Q: What does ML-DFT (r2SCAN) give for amorphous Ta14.2Al7.6Si6.9Sc4.3O67.1 (remark: a learned potential made the glass)?
A: The form. energy is -3.07 eV atom⁻¹.

Task: estimate the ML-r2SCAN+D3 result for amorphous SiAsSe (atomic ratio Si:As:Se = 19:48:33) (remark: a learned potential made the glass).
Answer: form. energy -0.09 eV atom⁻¹

Task: estimate the ML-r2SCAN+D3 result for amorphous SiSeS (atomic ratio Si:Se:S = 36:55:9) (remark: a learned potential made the glass).
Answer: form. energy -0.41 eV atom⁻¹

Task: estimate the ML-DFT (r2SCAN) result for amorphous Si–Al–Sc–Mg–O–N (15.1 at.% Si, 14.2 at.% Al, 9.6 at.% Sc, 2.9 at.% Mg, 36.6 at.% O and 21.5 at.% N) (remark: a learned potential made the glass).
Answer: form. energy -2.43 eV atom⁻¹